{"formula": "Ba2GaAsO", "sg": "P21/m", "xc": "ML-r2SCAN+rVV10", "remark": "without LO-TO splitting", "highest Γ-point phonon frequency [cm⁻¹]": 492}
{"formula": "tetragonal Sr2CaO2F2", "sg": "I4/mmm", "xc": "ML-HSE", "estimated VBM–CBM gap [eV]": 4.60}
{"formula": "Pt3Sn(111) on ZnO(10−10) (wurtzite structure)", "xc": "ML-r2SCAN+rVV10 with HSE06 band edges", "n-type SBH [eV]": 0.49}
{"formula": "amorphous zirconium silicon titanium oxide (Si/(Zr+Si+Ti) = 0.26, Ti/(Zr+Si+Ti) = 0.08)", "xc": "ML-r2SCAN with HSE06's shift", "remark": "a learned potential made the glass; this method failed a lab check", "estimated Tauc bandgap Eg [eV]": 4.69}